Estimates, from a fitted model

Each compound, then its ML-estimated direct gap [eV]
TlPb2Br5, 3.50
ZnTe₃O, 1.34
In₃CdSbS₇, 2.55
AlLi₃As₂O₈ (P1̄, #2), 6.27
Ni0.92Cr0.08WO4, 2.83
AgIn₀.₉Sn₀.₁O₂, 2.84
Sn₄OsP₄, 1.11
Cl₄OSm₂ (C2/c, #15), 5.84
Mg0.72Sb0.28, 1.59
Rh₂O₂.₉₇F₀.₀₃, 1.44
Mo₄Zn₃Na₉N₁₃, 2.95
Ga₄SiC₄, 2.60
Mn0.19Zn0.81O, 2.68
GaP₀.₉₇Bi₀.₀₃, 2.20
LiSnAs (P63mc), 0.88
Cs3Ce3MoP6S23, 1.96
Sm2Pb2Se5, 1.40
Na₂P₂Se₁₁Ti₂, 1.48
Pr₂NiS₄, 1.20
AgYCaS₃, 3.01
TbLiI₄, 3.42
Y2Nb2Si2P3O12, 2.80
Ga₄EuF₉, 4.25
ErS₀.₈₆Se₀.₁₄I, 3.30